BaCsHf6N9 (P312, No. 149), (11-22)-oriented surface by ML-DFT-r2SCAN -> ionisation energy 3.32 eV
Y2Mg3Cu9 (C222) by ML-DFT-r2SCAN -> bulk elastic modulus 92 GPa
Os (0001) on top of rutile-structured MgF2 (100) by ML-r²SCAN+rVV10 with HSE06 band edges -> Schottky barrier to the conduction band 3.25 eV
β-Al0.5In0.25Ga1.25O3/β-Al1.5Ga0.5O3 on β-Ga2O3(−201) by an ML model of a dielectric-dependent hybrid+SOC (remark: this method failed a lab check) -> valence band step from the second layer to the first layer 0.52 eV
Cr8N (P42/mnm) by ML-DFT-PBEsol -> shear modulus μ 130 GPa
CFe4Gd (P6/mmm, No. 191), (10-10)-oriented surface by ML-RPBE -> E_ads(N) from RPBE -1.28 eV
Ag2NaO4Ta (C2/c, No. 15) by ML-DFT-r2SCAN -> bulk elastic modulus 84 GPa
Na0.5Ag0.5NbO3/SrSn0.5Ti0.5O3 heterojunction grown on K0.5Ag0.5Ta0.75Sb0.25O3(001) by an ML model of a dielectric-dependent hybrid+SOC (remark: this method failed a lab check) -> conduction band step from the first layer to the second layer 1.70 eV
a-Hf0.8Be0.2O1.8/4H-SiC by ML-r²SCAN with hybrid band edges (remark: a learned potential made the glass; this method failed a lab check) -> conduction band step from the semiconductor to the insulator 1.00 eV
SbScZr (I4/mmm, No. 139), (0 0 1)-oriented surface by ML-DFT-r2SCAN -> E_vac − EF 2.78 eV
GaAs (110) grown on ZnSiN2 (120) by ML-r²SCAN+rVV10 (remark: this method failed a lab check) -> interfacial work of separation 1.26 J m⁻²
Pb (110)/ML BiOCl junction by ML-r²SCAN+rVV10 with HSE06 band edges (remark: this method failed a lab check) -> Schottky barrier to the conduction band -0.34 eV
Al(111) on Sr2TiO4(001) (K2NiF4 structure) by ML-r²SCAN+rVV10 (remark: this method failed a lab check) -> interfacial work of separation 1.10 J m⁻²
MgS (P3221), Mg migration by the vacancy mechanism, charge: 2, path: the easiest by ML-HSE06 on a learned potential's paths -> barrier height for migration 0.55 eV
a-Ge20Sb21Se59 by ML-r²SCAN+D3 (remark: a learned potential made the glass) -> form. energy -0.17 eV per atom
Ca5GeP2 (P212121, No. 19), (0 1 1)-oriented surface by an ML model of the study of adsorption in HSE06 (starting from r²SCAN's structures) -> hydrogen adsorption energy calculated with the HSE06 hybrid functional -0.52 eV
Co2Sc2V (C2/c, No. 15) by ML-DFT-r2SCAN -> bulk elastic modulus 114 GPa
BaBrCrO2 (C2/m, No. 12) by ML-DFT-HSE06 -> estimated electronic band gap 3.88 eV
BiLi5 (C2/m, No. 12) by ML-DFT-PBEsol -> shear modulus μ 15.2 GPa
largely disordered PdTi in contact with a-HfO2 by ML-DFT-r2SCAN (remark: a learned potential made the glass; this method failed a lab check) -> EWF 3.77 eV
LiMnO7P2 (P21, No. 4) by ML-r²SCAN+U -> mh* 4.9 m_e
Cu (111) on top of FeB-structured TiSi (110) by ML-r²SCAN+rVV10 (remark: this method failed a lab check) -> interfacial work of separation 2.86 J m⁻²
Ta2GaC (0001) grown on SiC (110) [F-43m] by ML-r²SCAN+rVV10 (remark: this method failed a lab check) -> interfacial work of separation 4.77 J m⁻²
PdTe (10-10) grown on SrCO3 (001) by ML-r²SCAN+rVV10 (remark: this method failed a lab check) -> interfacial work of separation 0.30 J m⁻²
BiInNSc4 (Cmcm, No. 63) by ML-DFT-r2SCAN -> E_form -1.05 eV per atom
Co8Ir8PdV8Zn7 (P1, No. 1) by ML-DFT-r2SCAN -> shear modulus μ 89 GPa
Fr2NpO4 (I4/mmm, No. 139) by ML-r²SCANh -> low-frequency dielectric constant 11.9
AcO6SbSrTi (P42/mmc, No. 131), (1 1 2)-oriented surface by ML-DFT-r2SCAN -> surface energy γ 0.65 J m⁻²
Cl5MnTl2 (I4mm, No. 107) by ML-r²SCAN+U+rVV10 -> electron effective mass m* 2.52 m_e
Cu (Im-3m), dilute Ge solute by ML-DFT-r2SCAN -> solution enthalpy referenced to the pure solute element 0.07 eV
a-Nb0.84Lu0.16O2.34 by ML-DFT-r2SCAN (remark: a learned potential made the glass) -> static relative permittivity 20.8
Ga7BP8 (F-43m), interstitial P by ML-r²SCAN with HSE06 band edges (remark: further charges may be stable) -> (+/0) CTL above the VBM 0.70 eV